Estimated by a model fitted to DFT

According to ML-r²SCAN+rVV10, Fm-3m ZrN(100) on P4/nmm LaSF(001) (remark: this method failed a lab check: work of separation) has an ideal work of separation (W_sep) of 1.07 J/m^2.

At the ML-r²SCAN+rVV10 level, BAs(100) with a Nb2Se(001) overlayer (remark: this method failed a lab check: work of separation) shows an ideal work of separation (W_sep) of 1.35 J/m^2.

According to ML-r²SCAN+rVV10, Fd-3m LaRu2(100) on Cmc21 Bi2GeO5(110) (remark: this method failed a lab check: work of separation) has an ideal work of separation (W_sep) of 2.92 J/m^2.

At the ML-r²SCAN+rVV10 level, GaAs(110) with a Bi2GeO5(100) overlayer shows an ideal work of separation (W_sep) of 1.13 J/m^2.

According to ML-r²SCAN+rVV10, P63mc GaN(11-20) on I-4 Cu2ZnSnS4(001) has an ideal work of separation (W_sep) of 1.34 J/m^2.

According to ML-r²SCAN+rVV10, Cu2O(111) with a FeSn(10-10) overlayer (remark: this method failed a lab check: work of separation) has an ideal work of separation (W_sep) of 1.72 J/m^2.

At the ML-r²SCAN+rVV10 level, FePt(001) with an Y2C3(100) overlayer shows an ideal work of separation (W_sep) of 2.76 J/m^2.

At the ML-r²SCAN+rVV10 level, Mo2C(010) with a CoGa(110) overlayer shows an ideal work of separation (W_sep) of 3.82 J/m^2.

At the ML-r²SCAN+rVV10 level, Fm-3m ZrC(100) on Fm-3m LaS(100) shows an ideal work of separation (W_sep) of 1.22 J/m^2.

At the ML-r²SCAN+rVV10 level, Pmmn Cu3Sn(021) on P6/mmm NbB2(10-11) shows an ideal work of separation (W_sep) of 2.29 J/m^2.

At the ML-r²SCAN+rVV10 level, Al4C3(0001) with a NbPd3(112) overlayer (remark: this method failed a lab check: work of separation) shows an ideal work of separation (W_sep) of 1.98 J/m^2.

At the ML-r²SCAN+rVV10 level, SrTl(110) with a Ni3S2(01-12) overlayer shows an ideal work of separation (W_sep) of 2.2 J/m^2.

At the ML-r²SCAN+rVV10 level, Mg2Si(111) with a Zr5Te4(100) overlayer (remark: this method failed a lab check: work of separation) shows an ideal work of separation (W_sep) of 0.39 J/m^2.

At the ML-r²SCAN+rVV10 level, the interface between Os(0001) and anti-anatase-structured Mo2N(001) (remark: this method has passed no lab check, and failed one on pairs that react) shows a separation work of 4.24 J/m^2.

At the ML-r²SCAN+rVV10 level, Pb(111) on PbO(001) (litharge structure) (remark: this method failed a lab check: a work of adhesion's change between two substrates) shows a separation work of 0.4 J/m^2.

According to ML-r²SCAN+rVV10, I4/m Ta4N5(100) on Fm-3m Tl2PtCl6(100) (remark: this method failed a lab check: work of separation) has an ideal work of separation (W_sep) of 1.61 J/m^2.

According to ML-r²SCAN+rVV10, TaRu(110) with a CuSe2(101) overlayer has an ideal work of separation (W_sep) of 3.61 J/m^2.

According to ML-r²SCAN+rVV10, LaOCl(001) with a Cu2ZnGeTe4(001) overlayer has an ideal work of separation (W_sep) of 0.38 J/m^2.

According to ML-r²SCAN+rVV10, Pb(001) on BN(110) (zinc blende structure) (remark: this method failed its lab check) has a separation work of 0.59 J/m^2.

At the ML-r²SCAN+rVV10 level, Mo2N(100) with a Sn(101) overlayer shows an ideal work of separation (W_sep) of 2.12 J/m^2.

At the ML-r²SCAN+rVV10 level, R-3m Bi2Te2Se(0001) on P42/nmc ZrO2(001) shows an ideal work of separation (W_sep) of 0.32 J/m^2.

At the ML-r²SCAN+rVV10 level, BaAg5(10-10) with a SrGa4(103) overlayer shows an ideal work of separation (W_sep) of 1.46 J/m^2.

At the ML-r²SCAN+rVV10 level, PtSn2(110) with a TaTe2(20-1) overlayer shows an ideal work of separation (W_sep) of 0.55 J/m^2.

At the ML-r²SCAN+rVV10 level, Pm-3m NbIr3(100) on Pm-3m Ti3InN(110) shows an ideal work of separation (W_sep) of 5.78 J/m^2.